Approximate values: calculated results with some random noise added.

We consider a vacancy of Zn next to a vacancy of Zn in wurtzite ZnO (P63mc), for which the approximate HSE metastable Ec − ε(2-/3-) is 0.90 eV.
With exchange and correlation described by approximate HSE, the metastable Ec − ε(+/0) for a defect pair of Al on the Si site and La on the Zr site in zircon (ZrSiO4) (remark: the host may rearrange around Al_Si–La_Zr(+1)) is 5.63 eV.
Here the metastable Ec − ε(-/2-) for a defect pair of C on the O site and an O monovacancy in Hf1 O4 Zr1 (Pc, atomically ordered alloy) is given by approximate HSE as about 1.30 eV.
For C on O's site next to Zr on Ga's site in β-Ga2O3 (C2/m), we find the approximate HSE metastable Ec − ε(+/0) to be about 0.6 eV.
Estimated metastable Ec − ε(2-/3-) for a defect pair of Ga on the Al site and an O self-interstitial in α-Al2O3 (approximate HSE): -0.4 eV.
Note on Si on La's site next to Si on La's site in hexagonal La2O3 (P-3m1) (remark: the host may rearrange around Si_La–Si_La(-2)): metastable Ec − ε(-/2-) with approximate HSE is 2.01 eV.
In the approximate HSE description of a defect pair of F on the O site and an In monovacancy in cubic In2O3 (remark: the host may rearrange around F_O–v_In(+1)), the metastable Ec − ε(+/0) is about 0.43 eV.
If approximate HSE is used for an O self-interstitial in A-La2O3 (remark: the host may rearrange around O_i(+2)), the resulting metastable Ec − ε(2+/+) is about 3.8 eV.
With the approximate HSE functional, the metastable Ec − ε(5+/4+) for a defect pair of C on the O site and Zr on the Hf site in m-HfO2 works out to about 4.32 eV.
As for a defect pair of C on the N site and Li on the Ga site in Ga1 N1 (remark: C_N–Li_Ga can rearrange into a lower defect), the metastable Ec − ε(0/-) with approximate HSE comes out at about 2.62 eV.
The entry for a defect pair of C on the N site and Zn on the Ga site in Ga1 N1 records the approximate HSE metastable Ec − ε(0/-) as 2.52 eV.
Checked the approximate HSE metastable Ec − ε(+/0) for a defect pair of Ca on the Hf site and F on the O site in monoclinic HfO2 (remark: the host may rearrange around Ca_Hf–F_O(+1)) and got 4.6 eV.
The metastable Ec − ε(0/-) that approximate HSE assigns to a defect pair of Sn on the Ge site and F in an interstitial position in zinc-blende SiGe (atomically ordered alloy) (remark: Sn_Ge–F_i(0) may not be converged) is 0.89 eV.
